Estimates, from a fitted model

For each compound: ML-estimated Debye temperature θ_D [K]; ML-estimated bulk modulus [GPa]; ML-estimated rigidity modulus [gigapascals]; ML-estimated highest phonon frequency [cm⁻¹]
Zr5Ge2.7Ru0.3 is 345, 120, 76, 280
AlMoNi2 is 325, 190, 65, 292
GaSiNi (Cmcm) is 397, 140, 59, 344
Tb2Zr5Ir3 (Ibam) is 209, 120, 31.0, 216
Nb1.45Ru0.55 is 395, 230, 88, 285
MgZn2Sb2 (P-3m1) is 226, 49, 19.2, 213
Yb4Ga5Re6Si10Rh3 is 327, 160, 79, 438
zinc carbide Zn2C is 506, 140, 87, 438